A fitted model's guesses for possibly hypothetical materials (not simulated directly):

According to ML-r2SCAN+rVV10, Cs2TlLiBr6 (space group No. 146) has a hole mass (along c) of 3.5 m_e.
At the ML-r2SCAN+rVV10 level, PbBi6Se10 (space group No. 166) shows a hole mass (along c) of 1.18 m_e.
At the ML-r2SCAN+U level, La2Ti15AlMoSeO38 (space group No. 12) shows a hole mass (along c) of 14.1 m_e.
At the ML-r2SCAN+rVV10 level, Rb2MnInS5 (space group No. 36) shows a hole mass (along c) of 4.9 m_e.
According to ML-DFT-r2SCAN, Cs2ZnHfO4 (space group No. 36) has a hole mass (along c) of 6.9 m_e.
According to ML-DFT-r2SCAN, Sr2SnO4 (space group No. 161) has a hole mass (along c) of 4.7 m_e.
According to ML-r2SCAN+rVV10, SrGaAlTe4 (space group No. 125) has a hole mass (along c) of 0.80 m_e.
According to ML-r2SCAN+U+rVV10, Cs3SnMn2Br9 (space group No. 164) has a hole mass (along c) of 1.28 m_e.
According to ML-r2SCAN+rVV10, BaLa3Mg2Ge3Br3 (space group No. 166) has a hole mass (along c) of 15.6 m_e.
At the ML-r2SCAN+rVV10 level, Pb3O2F2 (space group No. 62) shows a hole mass (along c) of 4.2 m_e.
According to ML-DFT-r2SCAN, CsLiPtF6 (space group P312) has a hole mass (along c) of 23.2 m_e.
At the ML-DFT-r2SCAN level, MgBe2(BO3)2 (space group No. 70) shows a hole mass (along c) of 3.5 m_e.
At the ML-r2SCAN+U level, MgTi3O7 (space group No. 62) shows a hole mass (along c) of 6.7 m_e.
At the ML-r2SCAN+rVV10 level, In3Rh2Br9 (space group No. 194) shows a hole mass (along c) of 3.6 m_e.
According to ML-DFT-r2SCAN, AlHfO2(BO3) (space group C2/c) has a hole mass (along c) of 1.02 m_e.
According to ML-r2SCAN+rVV10, CsGa2N3 (space group No. 63) has a hole mass (along c) of 1.04 m_e.
According to ML-r2SCAN+U, CuAl2O4 (space group No. 82) has a hole mass (along c) of 11.2 m_e.
According to ML-DFT-r2SCAN, ThNa2P2 (space group No. 164) has a hole mass (along c) of 1.50 m_e.
According to ML-r2SCAN+rVV10, FrRb2I2Br (space group No. 139) has a hole mass (along c) of 5.5 m_e.
At the ML-DFT-r2SCAN level, LaWN3 (space group No. 40) shows a hole mass (along c) of 1.51 m_e.
According to ML-r2SCAN+U, SrMnF6 (space group No. 166) has a hole mass (along c) of 6.0 m_e.
At the ML-r2SCAN+rVV10 level, ZnICl (space group No. 36) shows a hole mass (along c) of 3.0 m_e.
According to ML-r2SCAN+U, Li2HgMn3O8 (space group No. 166) has a hole mass (along c) of 4.0 m_e.
At the ML-r2SCAN+rVV10 level, PtSn3S8 (space group No. 166) shows a hole mass (along c) of 0.98 m_e.
According to ML-r2SCAN+U, LaHfTaCu3Mo3O18 (space group No. 2) has a hole mass (along c) of 10.4 m_e.
At the ML-DFT-r2SCAN level, K3Y2(BO3)3 (space group Amm2) shows a hole mass (along c) of 6.1 m_e.
At the ML-DFT-r2SCAN level, GdGe4SbTeSe7 (space group No. 142) shows a hole mass (along c) of 0.72 m_e.
At the ML-DFT-r2SCAN level, Li3In2(AsO4)3 (space group No. 148) shows a hole mass (along c) of 8.7 m_e.
According to ML-DFT-r2SCAN, Y6Lu14Zn14O45 (space group No. 10) has a hole mass (along c) of 2.27 m_e.
At the ML-r2SCAN+rVV10 level, HgCd2TeS2 (space group No. 36) shows a hole mass (along c) of 1.51 m_e.
At the ML-r2SCAN+rVV10 level, ordered FrCl0.375Br0.625 (space group No. 166) shows a hole mass (along c) of 5.8 m_e.
At the ML-r2SCAN+rVV10 level, Sr8Sb3NBr4 (space group No. 166) shows a hole mass (along c) of 2.27 m_e.